These calculated values have been blurred a little, so none is exact

monoclinic HfO2 (P21/c), C_O-V_O pair by approximate HSE06 → thermodynamic +4/0 level above the valence band 2.4 eV